Estimated by a model fitted to DFT

Q: What does ML-estimated HSE06 give for the O–I complex (Oᵢ–I_N) in β-Si₃N₄?
A: The association energy (E_F at midgap, energy released on pairing) is 3.51 eV.

Q: What does estimated HSE06 give for the vacancy–Lu complex (VC–LuSi) in 4H-SiC (space group P6₃mc)?
A: The association energy ((Lu_Si–V_C)′ formed from Lu_Si′ + V_C×, energy released on pairing) is 3.04 eV.

Task: estimate the estimated HSE06 result for the Cl–Al complex (ClS–AlW) in tungstenite (WS₂) (space group P6₃/mmc).
Answer: association energy ((Al_W–Cl_S)′ formed from Al_W′′ + Cl_S•, energy released on pairing) 1.63 eV

Q: What does estimated HSE06 give for Mg on Hf's site next to interstitial H in HfZrO4 (space group Pc) (an ordered alloy)?
A: The association energy (neutral pair from neutral constituents, energy released on pairing) is 4.82 eV.

Task: estimate the surrogate HSE06 result for the Fe–Hf complex (Feᵢ–Hf_Zn) in ZnTe.
Answer: association energy ((Hf_Zn–Feᵢ)•• formed from Hf_Zn•• + Feᵢ×, energy released on pairing) 0.21 eV

Task: estimate the ML-predicted HSE06 result for the F–C complex (Fᵢ–Cᵢ) in monoclinic Ga₂O₃.
Answer: association energy ((Cᵢ–Fᵢ)′ formed from Cᵢ× + Fᵢ′, energy released on pairing) 0.61 eV

Task: estimate the ML-HSE06 result for the Sn–Si complex (SnZn–SiIn) in InGaZnO₄ (space group P2/m) (long-range-ordered alloy).
Answer: association energy (E_F at the CBM, energy released on pairing) -0.06 eV

Task: estimate the ML-HSE06 result for the Se–Ca complex (SeO–CaSi) in alpha-quartz SiO₂.
Answer: association energy ((Ca_Si–Se_O)•• formed from Ca_Si• + Se_O•, energy released on pairing) 5.19 eV